# Predictions of a model fitted to DFT for known or invented materials

ML-r2SCAN run on Rh₂Zn₃Al (#63) finished: estimated SOC-corrected band gap = 0.00 eV
ML-r2SCAN run on Hf₆SnC (#148) finished: estimated SOC-corrected band gap = 0.00 eV
ML-HSE06 run on Ba₄Pd₃O₉ (#1) finished: estimated SOC-corrected band gap = 2.95 eV
ML-r2SCAN run on Ge₅CuP (#123) finished: estimated SOC-corrected band gap = 0.00 eV
ML-r2SCAN run on TeUOSe2 (C2/m) finished: estimated SOC-corrected band gap = 0.01 eV
ML-HSE06 run on epsilon-magnesium hydroxyphosphate finished: estimated SOC-corrected band gap = 7.11 eV
ML-HSE06 run on Ba₃PdSn₂O₉ (#164) finished: estimated SOC-corrected band gap = 1.42 eV
ML-HSE06 run on Li2CaGeO4 (I-42m) finished: estimated SOC-corrected band gap = 6.23 eV